the Al0.375In0.625As–CdS heterointerface, strained to InP (001) was studied in ML-HSE06 + SOC (remark: this method failed a lab check), where its valence band discontinuity ΔEv (positive if higher in In0.625Al0.375As) equals 1.24 eV.

Within ML-HSE06 + SOC, the GaSb0.4375As0.5625–GaSb heterointerface, strained to GaAs (001) (remark: this method failed a lab check) is found to have a valence band discontinuity ΔEv (positive if higher in GaAs0.5625Sb0.4375) of -0.55 eV.

Within ML-HSE06 + SOC, GaSb/In0.0625Al0.75Ga0.1875Sb on InAs(001) (remark: this method failed a lab check) is found to have a valence band discontinuity ΔEv (positive if higher in GaSb) of 0.30 eV.

Al0.6875Ga0.3125Sb/Al0.625Ga0.375As0.0625Sb0.9375 on GaAs0.0625Sb0.9375(001) was studied in ML-HSE06 + SOC (remark: this method failed a lab check), where its valence band discontinuity ΔEv (positive if higher in Al0.6875Ga0.3125Sb) equals 0.02 eV.